Approximate values from a learned model for known or invented materials (not calculations):

1. film of CaCN2 (11-20) on Li2CeP2 (0001): ML-r²SCAN+rVV10 with HSE06 band edges valence offset (film less substrate) -1.20 eV